Crystal  Symmetry  System  Theory  Remark  Result
orthorhombic SrCO3  Pnma  H_i, at the chemical potential limit most favorable to the defect  ML-r²SCAN with HSE06 band edges  further charges may be stable  formation energy E_f of the defect with charge -1 for a Fermi level at the top of the valence band 5.78 eV
BaCCu2Sc2  P-3m1  -  ML-DFT (r2SCAN)  -  unscreened intraband plasma energy 2.98 eV
tetragonal LaNiRhCa2  P4/nmm  -  ML-DFT (r2SCAN)  -  33 component of the elastic stiffness tensor in Voigt notation 61 GPa
triclinic Ca3Sn4BiP5S2  P-1  -  ML-r²SCAN+rVV10 shifted to the HSE06 gap  -  ideal PCE at 0.5 μm absorber thickness (direct transitions only) 19.7 %
hexagonal DyAgGe  P-62m  -  ML-DFT (r2SCAN)  -  DOS at the Fermi level (SOC included) 0.099 per eV per atom
monoclinic Y18Zr4Sc2Cl3O9  C2/m  -  ML-DFT (r2SCAN)  -  imaginary part of the interband dielectric function at 1.25 eV 20.0
monoclinic P8H17Ti3O5  P21  -  ML-r²SCAN+rVV10  -  splitting of the top two valence bands 0.001 eV
orthorhombic Tb2NB6  Pbam  -  ML-DFT (r2SCAN)  -  rms electron group velocity at EF 5.15 ×10⁵ m/s
monoclinic Zr3TiNb6Pb3O26  P21/c  -  ML-hybrid DFT (HSE06)  -  predicted Eg (direct) 3.86 eV
orthorhombic Ag3ZnAl2  Imma  -  ML-DFT (r2SCAN)  -  imaginary part of the interband dielectric function at 1.25 eV 33.3
monoclinic Rb2NaVO4  P21/m  -  ML-DFT (r2SCAN)  -  hole polaron coupling constant (Froehlich alpha) 13.0
TaIn(N3)4  C2/c  -  ML-r²SCAN shifted to the HSE06 gap  -  predicted absorption edge offset above Eg 0.120 eV